Estimates, from a fitted model

ML-estimated band gap [eV]
Al<sub>5</sub>C<sub>3</sub>N<sub>0.8</sub>Sn<sub>0.2</sub>: 2.0
K0.15Li5.85HoB3O9: 6.4
Cs<sub>2</sub>I<sub>6</sub>Se: 1.3
GeS<sub>3</sub>Si: 2.7
BO<sub>1.4</sub>H<sub>0.19</sub>Cl<sub>0.01</sub> [Fm-3m, no. 225]: 7.2
Cd0.5Zn0.5S0.28Se0.72: 2.3
La<sub>2</sub>MoO<sub>12</sub>Pb<sub>6</sub>: 2.8
YN3W: 2.0